Learned estimates of DFT results (not first-principles results).

Zr6TiW2O8 [P42/mnm] by ML-r²SCAN -> plasma frequency 2.93 eV
InPS [P21/m] by ML-HSEsol -> estimated band gap 0.17 eV
Ho2S3 (holmium(III) sulfide) [Ia-3], (111) surface, from the bulk band edges by ML-r²SCAN (remark: 4f levels left out) -> ionization potential 6.21 eV
RbRh3O6 (rubidium rhodium oxide) [Cmcm] by ML-r²SCAN -> bulk modulus 57 GPa
GaN(000-1) contacted by Bi by ML-r2SCAN with HSE06 band edges (remark: this method failed a lab check) -> electron barrier 1.64 eV
PbZr4Hf2Sr2O15(310) [C2/c] by ML-r²SCAN -> surface energy 1.22 J/m2
Eu3Gd4Y2Te4Se8 [P-1] by ML-r²SCAN -> static dielectric constant 16.0
amorphous Si61Li22Y17 oxide by ML-r2SCAN+rVV10 (remark: a learned potential made the glass) -> density 2.90 g/cm³
(Lu,Th)O_x-inserted amorphous SiO2/HfO2 (inserted cations: 50% Lu, 50% Th) by ML-r²SCAN (remark: a learned potential made the glass; this method failed a lab check; the HfO2 is largely crystalline) -> threshold shift -0.285 V
La2Rh3Cl (lanthanum rhodium chloride) [P-6m2] by ML-r²SCAN -> shear modulus 23.8 GPa
AuPdIr11Zn3Ca4 [P2/m] by ML-r²SCAN -> estimated band gap 0.00 eV
bilayer V2LiS4 by ML-r2SCAN+rVV10 (remark: this method failed a lab check) -> work of separation 0.379 J/m²